PtAl<sub>2</sub> on Ge(110) by ML-r2SCAN -> interfacial energy 0.9 J/m^2
La<sub>2</sub>Ni<sub>3</sub> on 6H-SiC(0001) by ML-r2SCAN -> interfacial energy 1.0 J/m^2
RuO<sub>2</sub> on F-terminated diamond(110) by ML-r2SCAN -> interfacial energy -4.3 J/m^2
Er<sub>5</sub>Ga<sub>3</sub> on ZnS(001) by ML-r2SCAN -> interfacial energy -2.0 J/m^2